# Learned estimates of DFT results (not calculations)

ML-HSE06+SOC run on junction between ZnCdSe (37.5% Zn) and magnesium selenide (substrate: Zn0.625Cd0.375Se(001)) (remark: this method failed a lab check) finished: ΔEv (Zn0.375Cd0.625Se relative to MgSe) = 0.9 eV
ML-HSE06+SOC run on In0.5Al0.3125Ga0.1875P/AlAs0.3125P0.6875 on GaAs(001) (remark: this method failed a lab check) finished: ΔEv (In0.5Al0.3125Ga0.1875P relative to AlAs0.3125P0.6875) = 0.1 eV
ML-HSE06+SOC run on junction between InGaAs (31.25% In) and InAlAs (6.25% In) (substrate: Ge(110)) (remark: this method failed a lab check) finished: ΔEv (In0.3125Ga0.6875As relative to In0.0625Al0.9375As) = 0.7 eV
ML-HSE06+SOC run on GaAs0.5Sb0.5/In0.8125Al0.1875P on In0.25Al0.75As(001) (remark: this method failed a lab check) finished: ΔEv (GaAs0.5Sb0.5 relative to In0.8125Al0.1875P) = 1.0 eV
ML-HSE06+SOC run on Al0.5625Ga0.4375As0.4375P0.5625/In0.1875Al0.25Ga0.5625As0.9375Sb0.0625 on GaAs(001) (remark: this method failed a lab check) finished: ΔEv (Al0.5625Ga0.4375As0.4375P0.5625 relative to In0.1875Al0.25Ga0.5625As0.9375Sb0.0625) = -0.6 eV
ML-HSE06+SOC run on junction between SiGe (65.625% Ge) and SiGe (59.375% Ge) (substrate: Zn0.875Cd0.125Se(001)) (remark: this method failed a lab check) finished: ΔEv (Si0.34375Ge0.65625 relative to Si0.40625Ge0.59375) = 0.0 eV
ML-HSE06+SOC run on junction between InAlAs (68.75% In) and In0.1875Al0.8125As0.75Sb0.25 (substrate: GaP(001)) (remark: this method failed a lab check) finished: ΔEv (In0.6875Al0.3125As relative to In0.1875Al0.8125As0.75Sb0.25) = 0.0 eV
ML-HSE06+SOC run on junction between AlPSb (56.25% Sb) and Al0.5625Ga0.4375P0.1875Sb0.8125 (substrate: In0.5Al0.5As(001)) (remark: this method failed a lab check) finished: ΔEv (AlP0.4375Sb0.5625 relative to Al0.5625Ga0.4375P0.1875Sb0.8125) = -0.5 eV
ML-HSE06+SOC run on In0.25Ga0.75As0.3125Sb0.6875/GaSb on InAs(001) (remark: this method failed a lab check) finished: ΔEv (In0.25Ga0.75As0.3125Sb0.6875 relative to GaSb) = -0.1 eV
ML-HSE06+SOC run on junction between indium antimonide and GaAsP (50% P) (substrate: GaAs0.25P0.75(110)) (remark: this method failed a lab check) finished: ΔEv (InSb relative to GaAs0.5P0.5) = 1.8 eV
ML-HSE06+SOC run on junction between ZnCdTe (6.25% Zn) and CdS0.1875Se0.125Te0.6875 (substrate: CdTe(001)) (remark: this method failed a lab check) finished: ΔEv (Zn0.0625Cd0.9375Te relative to CdS0.1875Se0.125Te0.6875) = 0.1 eV
ML-HSE06+SOC run on In0.5Al0.125Ga0.375As/AlAs on InAs(110) (remark: this method failed a lab check) finished: ΔEv (In0.5Al0.125Ga0.375As relative to AlAs) = 0.3 eV
ML-HSE06+SOC run on junction between AlGaSb (81.25% Al) and In0.6875Al0.3125As0.5625Sb0.4375 (substrate: In0.375Al0.625Sb(110)) (remark: this method failed a lab check) finished: ΔEv (Al0.8125Ga0.1875Sb relative to In0.6875Al0.3125As0.5625Sb0.4375) = 0.1 eV
ML-HSE06+SOC run on AlAs0.5P0.25Sb0.25/Al0.1875Ga0.8125P on GaAs(001) (remark: this method failed a lab check) finished: ΔEv (AlAs0.5P0.25Sb0.25 relative to Al0.1875Ga0.8125P) = 0.3 eV
ML-HSE06+SOC run on junction between ZnMgSe (81.25% Zn) and AlGaAs (31.25% Al) (substrate: GaSb(001)) (remark: this method failed a lab check) finished: ΔEv (Zn0.8125Mg0.1875Se relative to Al0.3125Ga0.6875As) = -0.9 eV
ML-HSE06+SOC run on junction between InGaP (31.25% In) and ZnSeTe (18.75% Te) (substrate: GaSb(110)) (remark: this method failed a lab check) finished: ΔEv (In0.3125Ga0.6875P relative to ZnSe0.8125Te0.1875) = 0.4 eV
ML-HSE06+SOC run on Si0.9375Sn0.0625/Si0.1875Ge0.8125 on GaAs(001) (remark: this method failed a lab check) finished: ΔEv (Si0.9375Sn0.0625 relative to Si0.1875Ge0.8125) = -0.4 eV
ML-HSE06+SOC run on junction between GaPSb (31.25% Sb) and germanium (substrate: Si0.5Ge0.5(001)) (remark: this method failed a lab check) finished: ΔEv (GaP0.6875Sb0.3125 relative to Ge) = -0.4 eV
ML-HSE06+SOC run on Hg0.1875Zn0.8125S0.375Te0.625/Zn0.5625Mg0.4375Se on GaP(001) (remark: this method failed a lab check) finished: ΔEv (Hg0.1875Zn0.8125S0.375Te0.625 relative to Zn0.5625Mg0.4375Se) = 1.2 eV
ML-HSE06+SOC run on In0.0625Ga0.9375As/Al0.125Ga0.875P on GaP(001) (remark: this method failed a lab check) finished: ΔEv (In0.0625Ga0.9375As relative to Al0.125Ga0.875P) = 0.8 eV
ML-HSE06+SOC run on Al0.6875Ga0.3125As/AlAs0.125P0.875 on GaAs(001) (remark: this method failed a lab check) finished: ΔEv (Al0.6875Ga0.3125As relative to AlAs0.125P0.875) = 0.5 eV
ML-HSE06+SOC run on junction between ZnCdTe (50% Zn) and CdSeTe (50% Te) (substrate: MgTe(001)) (remark: this method failed a lab check) finished: ΔEv (Zn0.5Cd0.5Te relative to CdSe0.5Te0.5) = 0.3 eV
ML-HSE06+SOC run on junction between InGaSb (31.25% In) and aluminum arsenide (substrate: In0.125Al0.875Sb(001)) (remark: this method failed a lab check) finished: ΔEv (In0.3125Ga0.6875Sb relative to AlAs) = 0.8 eV
ML-HSE06+SOC run on In0.375Ga0.625As0.375Sb0.625/In0.75Ga0.25As on InP(001) (remark: this method failed a lab check) finished: ΔEv (In0.375Ga0.625As0.375Sb0.625 relative to In0.75Ga0.25As) = 0.6 eV
ML-HSE06+SOC run on Al0.0625Ga0.9375Sb/GaAs0.1875Sb0.8125 on InAs(001) (remark: this method failed a lab check) finished: ΔEv (Al0.0625Ga0.9375Sb relative to GaAs0.1875Sb0.8125) = 0.0 eV
ML-HSE06+SOC run on junction between ZnCdSe (37.5% Zn) and Zn0.0625Cd0.5625Mg0.375Se (substrate: In0.5Al0.5As(001)) (remark: this method failed a lab check) finished: ΔEv (Zn0.375Cd0.625Se relative to Zn0.0625Cd0.5625Mg0.375Se) = 0.3 eV
ML-HSE06+SOC run on Si/CdS on Ge(110) (remark: this method failed a lab check) finished: ΔEv (Si relative to CdS) = 1.3 eV
ML-HSE06+SOC run on junction between ZnMgTe (87.5% Zn) and In0.625Al0.25Ga0.125As0.8125P0.1875 (substrate: In0.625Al0.375As(001)) (remark: this method failed a lab check) finished: ΔEv (Zn0.875Mg0.125Te relative to In0.625Al0.25Ga0.125As0.8125P0.1875) = 0.2 eV
ML-HSE06+SOC run on junction between AlAsP (31.25% P) and AlAsSb (31.25% Sb) (substrate: In0.1875Ga0.8125Sb(001)) (remark: this method failed a lab check) finished: ΔEv (AlAs0.6875P0.3125 relative to AlAs0.6875Sb0.3125) = -0.2 eV
ML-HSE06+SOC run on junction between ZnCdSe (18.75% Zn) and HgZnSe (68.75% Hg) (substrate: GaSb(001)) (remark: this method failed a lab check) finished: ΔEv (Zn0.1875Cd0.8125Se relative to Hg0.6875Zn0.3125Se) = -0.4 eV
ML-HSE06+SOC run on junction between indium arsenide and In0.5Ga0.5As0.9375Sb0.0625 (substrate: In0.5Al0.5As0.625Sb0.375(001)) (remark: this method failed a lab check) finished: ΔEv (InAs relative to In0.5Ga0.5As0.9375Sb0.0625) = -0.2 eV
ML-HSE06+SOC run on junction between Hg0.625Zn0.375Se0.0625S0.9375 and Hg0.375Cd0.625S0.25Te0.75 (substrate: CdTe(110)) (remark: this method failed a lab check) finished: ΔEv (Hg0.625Zn0.375Se0.0625S0.9375 relative to Hg0.375Cd0.625S0.25Te0.75) = -0.2 eV